Estimated by a model fitted to DFT

HfZrO4 (space group Pc), Co at an interstitial site as a nearest neighbour of an empty Hf lattice site, an ordered alloy; estimated HSE06 (remark: shallow levels aren't counted); ε(0/-1) referenced to the valence band edge 1.85 eV
rhombohedral LaAlO3, mobile interstitial Pt in the +1 charge state; surrogate r2SCAN; hopping barrier for long-range diffusion 1.51 eV
4H-SiC (space group P63mc), complex of Al at a C site and Cl at a C site; ML-estimated HSE06 (remark: shallow levels aren't counted); location of ε(+3/+2) above the valence band edge 0.18 eV
hafnon, HfSiO4, Nb at a Si site paired with a Re atom occupying a Hf site; ML-predicted HSE06 (remark: shallow levels aren't counted); thermodynamic charge transition level (+4/+3) from the valence band 1.37 eV
monoclinic HfO2, Be replacing a Hf atom next to a S atom occupying an O site; ML-predicted HSE06 (remark: shallow levels aren't counted); ε(+6/+4) − E_V 0.66 eV
cubic ZnS, Y occupying one Zn site in the first coordination shell of the Hf-on-Zn substitution; surrogate HSE06; binding energy (Fermi level at the conduction band's bottom) 0.34 eV
GaSb (space group F-43m), Ca interstitial in the +2 charge state, zinc-blende; ML-predicted HSE06; migration enthalpy 1.24 eV
GaN (space group P63mc), interstitial S diffusion, wurtzite, charge -2; surrogate r2SCAN; long-range migration barrier 1.32 eV
β-gallium sesquioxide (space group C2/m, no. 12), vanadium at an interstitial site neighboring Fe at the Ga position; ML-estimated hybrid DFT (HSE06); binding energy (positive if they attract) (between neutral defects) 1.08 eV
low quartz (SiO2), S at a site normally held by O next to the Hf_Si substitutional defect; ML-predicted HSE06 (remark: shallow levels aren't counted); position of the +4/+3 level above the VBM 0.21 eV
Sc2O3 (space group Ia-3), Sb_int in charge state -1, bixbyite; surrogate r2SCAN; rate-limiting migration barrier 1.22 eV
monoclinic ZrO2 (space group P21/c), In_Zr-F_i complex; ML-estimated HSE06; binding energy (positive if they attract) (between neutral defects) 1.46 eV